Surrogate-model predictions for real and hypothetical materials (not calculations)

ML-r²SCAN gives Al2Si3C2 (P6/m) a resistivity ρ at 300 K of 30.7 uOhm cm. ML-r2SCAN+rVV10 predicts that amorphous YAlON (36.5 at.% Y, 5.9 at.% Al, 45.5 at.% O and 12.1 at.% N) (remark: a learned potential made the glass) has an E-modulus of 111 GPa. ML-r2SCAN+U gives lanthanum cobalt ruthenium oxide (La2CoRuO6) (P2_1/c) (remark: without LO-TO splitting) a highest Γ-point phonon frequency of 647 cm-1. ML-r2SCAN+rVV10 predicts that La4BiNS (Cmcm) has an estimated band gap of 0.00 eV.